Estimated by a model fitted to DFT

formula  method  remark  work of separation [J/m²]
tetragonal SrCu<sub>2</sub>O<sub>2</sub>(100) on top of hexagonal AlN(11-20)  ML-predicted r2SCAN+rVV10  -  2.61
hexagonal HfB<sub>2</sub>(0001) on top of monoclinic V<sub>2</sub>Se<sub>9</sub>(110)  ML-predicted r2SCAN+rVV10  this method failed a lab check: work of separation  3.52